# ML estimates for materials that may not exist

ML-r²SCAN+rVV10 with HSE06 band edges run on Cu(100)–1L-WSSe (S side down) interface (remark: this method failed a lab check) finished: n-type barrier height = 0.50 eV
ML-r²SCAN with HSE06 band edges run on Zr2Cu on AlN(000-1) (remark: this method failed a lab check) finished: n-type barrier height = 1.18 eV